Task: estimate the ML-HSE06+SOC result for the Ge0.78125Si0.21875/Si0.46875Ge0.46875Sn0.0625 interface, (110) orientation, at the in-plane lattice constant of Si0.9375Sn0.0625 (remark: this method failed a lab check).
Answer: valence band step from Si0.46875Ge0.46875Sn0.0625 to Si0.21875Ge0.78125 0.12 eV

Task: estimate the ML-HSE06+SOC result for the Zn0.125Cd0.875Se0.625Te0.375/CdTe interface, (001) orientation, at the in-plane lattice constant of Cd0.125Mg0.875Te (remark: this method failed a lab check).
Answer: valence band step from CdTe to Zn0.125Cd0.875Se0.625Te0.375 -0.21 eV

Q: What does ML-HSE06+SOC give for the In0.25Al0.5625Ga0.1875As0.5Sb0.5/CdSe interface, (110) orientation, at the in-plane lattice constant of ZnTe (remark: this method failed a lab check)?
A: The valence band step from CdSe to In0.25Al0.5625Ga0.1875As0.5Sb0.5 is 1.06 eV.

Q: What does ML-HSE06+SOC give for the GaP0.875As0.125/Al0.25In0.75P interface, (001) orientation, at the in-plane lattice constant of InP (remark: this method failed a lab check)?
A: The valence band step from In0.75Al0.25P to GaAs0.125P0.875 is 0.49 eV.

Task: estimate the ML-HSE06+SOC result for the In0.125Ga0.875As0.125Sb0.875/GaSb interface, (110) orientation, at the in-plane lattice constant of GaSb (remark: this method failed a lab check).
Answer: valence band step from GaSb to In0.125Ga0.875As0.125Sb0.875 -0.04 eV

Task: estimate the ML-HSE06+SOC result for the GaP0.4375As0.5625/AlAs interface, (001) orientation, at the in-plane lattice constant of Si0.4375Ge0.5625 (remark: this method failed a lab check).
Answer: valence band step from AlAs to GaAs0.5625P0.4375 0.35 eV

Q: What does ML-HSE06+SOC give for AlSb/AlAs0.125Sb0.875 on Al0.1875Ga0.8125Sb(110) (remark: this method failed a lab check)?
A: The valence band step from AlAs0.125Sb0.875 to AlSb is 0.09 eV.

Q: What does ML-HSE06+SOC give for the InAs/Al0.5In0.5As interface, (001) orientation, at the in-plane lattice constant of GaSb (remark: this method failed a lab check)?
A: The valence band step from In0.5Al0.5As to InAs is 0.10 eV.

Task: estimate the ML-HSE06+SOC result for the Al0.75Ga0.25As0.8125P0.1875/Ga0.75Al0.25P interface, (001) orientation, at the in-plane lattice constant of GaAs (remark: this method failed a lab check).
Answer: valence band step from Al0.25Ga0.75P to Al0.75Ga0.25As0.8125P0.1875 -0.06 eV

Q: What does ML-HSE06+SOC give for the GaAs/InAs interface, (001) orientation, at the in-plane lattice constant of AlSb (remark: this method failed a lab check)?
A: The valence band step from InAs to GaAs is 0.33 eV.

Q: What does ML-HSE06+SOC give for the Hg0.1875Cd0.8125Se0.875Te0.125/Cd0.6875Hg0.3125Se interface, (001) orientation, at the in-plane lattice constant of GaSb (remark: this method failed a lab check)?
A: The valence band step from Hg0.3125Cd0.6875Se to Hg0.1875Cd0.8125Se0.875Te0.125 is 0.09 eV.

Q: What does ML-HSE06+SOC give for the In0.4375Al0.1875Ga0.375P/Ga0.625Al0.375As interface, (001) orientation, at the in-plane lattice constant of AlAs (remark: this method failed a lab check)?
A: The valence band step from Al0.375Ga0.625As to In0.4375Al0.1875Ga0.375P is -0.36 eV.